Estimated by a model fitted to DFT

formula  method  remark  result
face-centered cubic Rh (100) on top of tetragonal TiSb2 (112)  ML-estimated r²SCAN+rVV10  -  work of separation (WoS) 3.7 J/m²
tetragonal La2Pd2O5 (100) on top of hexagonal MoS2 (0001)  ML-estimated r²SCAN+rVV10  -  work of separation (WoS) 0.5 J/m²
face-centered cubic Pt (110) on top of orthorhombic PtF4 (110)  ML-estimated r²SCAN+rVV10  this method failed a lab check: work of separation  work of separation (WoS) 1.5 J/m²
MgF2 (101) covered by K (110)  ML-estimated r²SCAN+rVV10  this method failed a lab check: a work of adhesion's change between two substrates  interfacial cleavage energy 0.4 J/m²
F-43m InAs(111)A on F-43m AlSb(111)B  ML-estimated r²SCAN+rVV10  -  work of separation (WoS) 2.1 J/m²
Pm-3m ZrRu(100) on I41/amd Mo2N(001)  ML-estimated r²SCAN+rVV10  -  work of separation (WoS) 3.9 J/m²
Pm-3m TiIr3(110) on R-3c LaAlO3(11-20)  ML-estimated r²SCAN+rVV10  this method failed a lab check: work of separation  work of separation (WoS) 2.2 J/m²
tetragonal CdSiAs2 (101) on top of cubic AlAs (110)  ML-estimated r²SCAN+rVV10  -  work of separation (WoS) 0.7 J/m²
orthorhombic V6Si5 (010) on top of SiO2 (001) [P4_12_12]  ML-estimated r²SCAN+rVV10  this method failed a lab check: work of separation  work of separation (WoS) 2.3 J/m²
orthorhombic CaSc2O4 (001) on top of tetragonal AgLaOS (001)  ML-estimated r²SCAN+rVV10  -  work of separation (WoS) 1 J/m²
Cmcm ZrSi(001) on Pnma BaBr2(101)  ML-estimated r²SCAN+rVV10  this method failed a lab check: work of separation  work of separation (WoS) 0.8 J/m²
tetragonal Pt2Si (100) on top of orthorhombic CaNb2O4 (100)  ML-estimated r²SCAN+rVV10  this method failed a lab check: work of separation  work of separation (WoS) 1.9 J/m²
cubic RuAl (110) on top of tetragonal KInTe2 (110)  ML-estimated r²SCAN+rVV10  this method failed a lab check: work of separation  work of separation (WoS) 1.7 J/m²
cubic Li2Se (110) on top of cubic CsCl (110)  ML-estimated r²SCAN+rVV10  -  work of separation (WoS) 0.4 J/m²
tetragonal SrGa4 (101) on top of face-centered cubic Al (110)  ML-estimated r²SCAN+rVV10  -  work of separation (WoS) 1.5 J/m²
B32 LiGa (111) on top of hexagonal Tc (0001)  ML-estimated r²SCAN+rVV10  -  work of separation (WoS) 2.2 J/m²
3C-Ag (111) on top of orthorhombic Ti6Ge5 (110)  ML-estimated r²SCAN+rVV10  -  work of separation (WoS) 2.3 J/m²
P63/mmc Co(0001) on Fm-3m Ac(111)  ML-estimated r²SCAN+rVV10  -  work of separation (WoS) 3 J/m²
P213 PdGa(100) on Fm-3m NbC(100)  ML-estimated r²SCAN+rVV10  -  work of separation (WoS) 1.7 J/m²
orthorhombic CaAg (010) on top of orthorhombic Sb2Se3 (100)  ML-estimated r²SCAN+rVV10  this method failed a lab check: work of separation  work of separation (WoS) 1.5 J/m²
rutile-type IrO2 (110) on top of body-centered cubic Na (110)  ML-estimated r²SCAN+rVV10  -  work of separation (WoS) 2.4 J/m²
hexagonal Pr (0001) on top of hexagonal K3P (10-10)  ML-estimated r²SCAN+rVV10  this method failed a lab check: work of separation  work of separation (WoS) 0.6 J/m²
cubic Ir (110) on top of m-LaVO4 (010)  ML-estimated r²SCAN+rVV10  this method failed a lab check: work of separation  work of separation (WoS) 1.2 J/m²
hexagonal Hf5Si3 (10-10) on top of rhombohedral NdAlO3 (11-20)  ML-estimated r²SCAN+rVV10  this method failed a lab check: work of separation  work of separation (WoS) 2.8 J/m²